Predictions of a model fitted to DFT for possibly hypothetical materials.

With ML-r2SCAN+rVV10, we obtain for Fe3 Si1 Te2 [I4/m] a spin polarization of the density of states at the Fermi level of -7 %.

Calculations on B2 C4 Cu9 Hf2 Zr1 [P21] with ML-r2SCAN yield a spin polarization of the density of states at the Fermi level of 3 %.

With ML-r2SCAN, we obtain for Mn3 Ti3 U1 Zr2 [P4mm] a spin polarization of the density of states at the Fermi level of -31 %.

With ML-r2SCAN, we obtain for Fe1 Ge2 Ru1 Y2 [P-4m2] a spin polarization of the density of states at the Fermi level of -11 %.

Calculations on Mn1 Si5 Zn4 [P4/mmm] with ML-r2SCAN yield a spin polarization of the density of states at the Fermi level of -12 %.

Calculations on Fe4 Ni15 Pd1 [P4/mmm] with ML-r2SCAN yield a spin polarization of the density of states at the Fermi level of -58 %.

With ML-r2SCAN, we obtain for Ba2FeAl2 [R-3m] a spin polarization of the density of states at the Fermi level of -10 %.

Calculations on NiGeIr2 [I-4m2] with ML-r2SCAN yield a spin polarization of the density of states at the Fermi level of -18 %.

With ML-r2SCAN, we obtain for Nb2V3Cr [R-3m] a spin polarization of the density of states at the Fermi level of -1 %.

With ML-r2SCAN, we obtain for Ag1 Os5 [Cmmm] a spin polarization of the density of states at the Fermi level of 0 %.

With ML-r2SCAN, we obtain for Al2 Ir4 Mn1 Y1 [P4/mmm] a spin polarization of the density of states at the Fermi level of 17 %.

With ML-r2SCAN, we obtain for Ga6MnFe5 [Immm] a spin polarization of the density of states at the Fermi level of -23 %.